Values estimated by a neural network for possibly hypothetical materials (not simulated directly)

Calculations on a (111)-oriented LuPt₅Ti surface (space group #123) with ML-r²SCAN yield a work function Φ of 4.6 eV. Calculations on lithium incorporated on the zinc sublattice (Li_Zn) in BaZn(BO₃)F (space group #174) (in the growth that favours it most) with ML-r²SCAN with HSE06 band edges (remark: further charges may be stable) yield a defect formation energy E^f for a mid-gap Fermi level of 0.3 eV. With ML-HSE06 with spin–orbit coupling, we obtain for the InGaP (In fraction 0.1875)–AlGaAs (Al fraction 0.6875) heterointerface (substrate: GaAs(001)) (remark: this method failed a lab check) a conduction band offset ΔE_c (positive if lower in In₀.₁₈₇₅Ga₀.₈₁₂₅P) of 0.1 eV. Calculations on I4/mcm Fe2B(001) on Fm-3m NaBr(100) with ML-r²SCAN+rVV10 with HSE06 band edges (remark: this method failed a lab check) yield a Schottky barrier Φ_n of 1.9 eV. Calculations on Mg₁₀Be₃Cd₂S₁₅ (space group #5) with ML-r²SCAN yield a B_0 of 65 GPa. Calculations on ZrGeW2O10 (space group P63/m) with ML-HSE yield an electronic dielectric constant of 3.4. Calculations on Pt₂SiAs (space group #61) with ML-r²SCAN yield a shear modulus μ of 52 GPa. With ML-r²SCAN, we obtain for a largely disordered AlPd gate electrode on Al₂O₃, interfacial oxygen 4.5 nm⁻² (remark: a learned potential made the glass) a work per unit area to separate the interface without relaxation of 3.3 J m-2. Calculations on bilayer SnSb2F12 with ML-r²SCAN+rVV10 (remark: this method failed a lab check) yield an interlayer separation energy of 0.32 J m-2. Calculations on the (10-10) surface of SrAu2Zn3 (space group P6/mmm) with ML-RPBE yield a hydrogen adsorption energy calculated with the RPBE functional of -0.1 eV. Calculations on MgZr₅Pa₆ (space group #12) with ML-r²SCAN yield an intrinsic resistivity at 300 K of 65 μΩ cm. Calculations on glassy Ge₂₂Si₁₀Sb₁₈S₅₀ with ML-HSE (remark: a learned potential made the glass) yield an estimated band gap E_g excluding band-tail states of 2.1 eV. With ML-r²SCAN+rVV10 with HSE06 band edges, we obtain for a Ba₅Ta₄O₁₅(0001)/GaAs(111)B stack a valence band offset ΔE_v (positive if lower in GaAs) of -3.6 eV. With ML-r²SCAN+rVV10, we obtain for a BaSnO₃(100)/SrN₆(001) junction, fit 2 (remark: this method failed a lab check) a work of interfacial separation of 0.9 J m-2. Calculations on nitrogen incorporated on the sulfur sublattice (N_S) in kiddcreekite (Cu₆SnWS₈) with ML-r²SCAN with HSE06 band edges (remark: further charges may be stable) yield a (0/-) thermodynamic transition level above the valence band edge of 0.3 eV. With ML-r²SCAN+rVV10, we obtain for amorphous Al34Te43S23 (remark: a learned potential made the glass) a Young's modulus E of 30 GPa.